These calculated values have been blurred a little, so none is exact

{"formula": "w-aluminum nitride", "case": "Be-on-Al substitution next to a Hf-on-Al substitution", "xc": "approximate HSE", "remark": "at or just beyond a band edge in HSE06", "transition level below conduction band (-1/-2) [eV]": -0.41}
{"formula": "indium(III) oxide", "sg": "Ia-3", "case": "B diffusing interstitially, bixbyite, +3 charge state", "xc": "approximate HSE", "migration barrier (in all three dimensions) [eV]": 1.84}
{"formula": "tungstenite (tungsten disulphide)", "sg": "P6_3/mmc", "case": "C-on-S substitution next to a S vacancy", "xc": "approximate HSE", "binding energy (positive if they attract) (between neutral defects) [eV]": 1.18}
{"formula": "Cu2O", "sg": "Pn-3m", "case": "C migration by the interstitial mechanism, cuprite, charge 0", "xc": "approximate r²SCAN", "remark": "In r2SCAN the search met a form with two or more host atoms on other elements' sites, 1.3 eV under the path's top", "migration barrier (in all three dimensions) [eV]": 1.54}
{"formula": "monoclinic HfO2", "sg": "P21/c", "case": "Al on Hf's site next to In on Hf's site", "xc": "approximate HSE", "binding energy (positive if they attract) (Al_Hf(-1) + In_Hf(-1) → Al_Hf–In_Hf(-2)) [eV]": -0.02}
{"formula": "hexagonal lanthana", "case": "Ge-on-La substitution", "xc": "approximate HSE", "transition level above valence band (-1/-3) [eV]": 4.22}
{"formula": "zircon-type ZrSiO4", "case": "Y-on-Zr substitution next to a H interstitial", "xc": "approximate HSE", "binding energy (positive if they attract) (between neutral defects) [eV]": 5.57}
{"formula": "diamond-cubic Ge", "sg": "Fd-3m", "case": "In on Ge's site next to a vacancy of Ge", "xc": "approximate HSE", "transition level above valence band (-2/-3) [eV]": 0.11}
{"formula": "diamond cubic Si", "sg": "Fd-3m", "case": "Bi on Si's site next to Te on Si's site", "xc": "approximate HSE", "binding energy (positive if they attract) (Bi_Si(+1) + Te_Si(0) → Bi_Si–Te_Si(+1)) [eV]": 1}
{"formula": "cubic boron nitride", "case": "Be-on-B substitution next to a Mg-on-B substitution", "xc": "approximate HSE", "transition level below conduction band (-1/-2) [eV]": 3.52}
{"formula": "rhombohedral LAO", "sg": "R-3c", "case": "Ca-on-La substitution next to a N-on-O substitution", "xc": "approximate HSE", "remark": "the host may rearrange around Ca_La–N_O(+1)", "transition level above valence band (+1/-1) [eV]": 1.87}
{"formula": "zinc(II) oxide", "sg": "P6_3mc", "case": "Pt diffusing interstitially, wurtzite, neutral", "xc": "approximate r²SCAN", "migration barrier (within the (0 0 1) plane) [eV]": 1.35}